According to ML-r²SCAN+rVV10 with HSE06 band edges, the thallium iodide (010)/InGaSb₂(100) [zincblende (110)] heterojunction has a valence band discontinuity ΔE_v (positive if higher in TlI) of -1.38 eV.